Estimated by a model fitted to DFT

| Crystal | Space group | System | Theory | Result |
|---|---|---|---|---|
| diamond cubic Si | Fd-3m | H on Si's site next to interstitial N | estimated HSE06 | binding energy of the complex (energy released on pairing) for (H(Si)-Nᵢ)⁰ formed from H(Si)⁻¹ + Nᵢ⁺¹ 2.1 eV |
| 4H-CSi | P6₃mc, hexagonal | O-Cu pair (Oᵢ–Cuᵢ) | estimated HSE06 | binding energy of the complex (energy released on pairing) for neutral defects 0.89 eV |
| InGaZnO4 | P2/m | Al on Ga's site next to Ga on Zn's site, an ordered alloy | ML-HSE06 | binding energy of the complex (energy released on pairing) for neutral defects 0.02 eV |
| monoclinic HfO₂ | - | Be-Be pair (Be(Hf)–Be(Hf)) | surrogate HSE06 | binding energy of the complex (energy released on pairing) for n-type limit, EF = Ec -0.43 eV |
| θ-Al₂O₃ | C2/m, monoclinic | Se-Re pair (Se(O)–Re(Al)) | estimated HSE06 | binding energy of the complex (energy released on pairing) for neutral defects 0.53 eV |
| HfSiO4 | I41/amd | La on Hf's site next to interstitial Cl | estimated HSE06 | binding energy of the complex (energy released on pairing) for (La(Hf)-Clᵢ)⁺¹ formed from La(Hf)⁻¹ + Clᵢ⁺² 1.34 eV |
| zinc-blende GaAs | F-43m | As on Ga's site next to F on As's site | ML-estimated HSE06 | binding energy of the complex (energy released on pairing) for EF = Ev + Eg/2 1.72 eV |
| zinc-blende SiGe | F-43m | O on Ge's site next to interstitial Ni, an ordered alloy | surrogate HSE06 | binding energy of the complex (energy released on pairing) for (O(Ge)-Niᵢ)⁻² formed from O(Ge)⁻² + Niᵢ⁰ 1.25 eV |
| AlN | - | Sc-As pair (Sc(Al)–As(N)) | ML-estimated HSE06 | binding energy of the complex (energy released on pairing) for neutral defects -0.05 eV |
| beta-Ga2O3 | C2/m | Al on Ga's site next to Sc on Ga's site | estimated HSE06 | binding energy of the complex (energy released on pairing) for (Al(Ga)-Sc(Ga))⁰ formed from Al(Ga)⁰ + Sc(Ga)⁰ 0.02 eV |
| InP | - | Mn-Si pair (Mnᵢ–Si(In)) | estimated HSE06 | binding energy of the complex (energy released on pairing) for (Si(In)-Mnᵢ)⁺² formed from Si(In)⁺¹ + Mnᵢ⁺¹ -0.17 eV |
| cubic O₃Sc₂ | Ia-3, cubic | Ti-N pair (Ti(Sc)–N(O)) | ML-HSE06 | binding energy of the complex (energy released on pairing) for (N(O)-Ti(Sc))⁻¹ formed from N(O)⁻¹ + Ti(Sc)⁰ 0.31 eV |
| α-quartz SiO2 | P3221 | Br on O's site next to Zn on Si's site | estimated HSE06 | binding energy of the complex (energy released on pairing) for (Br(O)-Zn(Si))⁺¹ formed from Br(O)⁺¹ + Zn(Si)⁰ 2.59 eV |
| GaN | - | Li-La pair (Liᵢ–La(Ga)) | ML-predicted HSE06 | binding energy of the complex (energy released on pairing) for EF = Ev + Eg/2 0.19 eV |
| monoclinic O₂Zr | P2₁/c, monoclinic | Cr-Ti pair (Crᵢ–Ti(Zr)) | surrogate HSE06 | binding energy of the complex (energy released on pairing) for (Ti(Zr)-Crᵢ)⁻² formed from Ti(Zr)⁻¹ + Crᵢ⁻¹ 0.43 eV |
| monoclinic HfO₄Zr | Pc, monoclinic | Y-W pair (Y(Hf)–W(Zr)), ordered alloy | ML-predicted HSE06 | binding energy of the complex (energy released on pairing) for (W(Zr)-Y(Hf))⁰ formed from W(Zr)⁺¹ + Y(Hf)⁻¹ 0.33 eV |
| AlAs | - | N-Cu pair (N(As)–Cu(Al)) | ML-predicted HSE06 | binding energy of the complex (energy released on pairing) for p-type limit, EF = Ev 0.2 eV |
| CuAu-I ordered As₂GaIn | P-4m2, tetragonal | Te-Se pair (Te(As)–Se(As)), ordered alloy | ML-HSE06 | binding energy of the complex (energy released on pairing) for neutral defects -0.29 eV |
| h-BN | P63/mmc | Mn on B's site next to interstitial Co | surrogate HSE06 | binding energy of the complex (energy released on pairing) for (Mn(B)-Coᵢ)⁻¹ formed from Mn(B)⁻¹ + Coᵢ⁰ 2.01 eV |
| tungstenite (S₂W) | P6₃/mmc, hexagonal | Ta-Ca pair (Ta(W)–Ca(W)) | ML-HSE06 | binding energy of the complex (energy released on pairing) for (Ca(W)-Ta(W))⁻¹ formed from Ca(W)⁰ + Ta(W)⁻¹ 0.27 eV |
| cubic C | Fd-3m, cubic | Li-S pair (Liᵢ–S(C)) | ML-HSE06 | binding energy of the complex (energy released on pairing) for (S(C)-Liᵢ)⁺³ formed from S(C)⁺² + Liᵢ⁺¹ -2.17 eV |
| rhombohedral AlLaO₃ | R-3c, rhombohedral | Cl-Y pair (Clᵢ–Y(Al)) | ML-HSE06 | binding energy of the complex (energy released on pairing) for neutral defects 0.43 eV |
| anatase O₂Ti | I4₁/amd, tetragonal | S-Ca pair (S(O)–Ca(Ti)) | ML-HSE06 | binding energy of the complex (energy released on pairing) for (Ca(Ti)-S(O))⁰ formed from Ca(Ti)⁻² + S(O)⁺² 0.7 eV |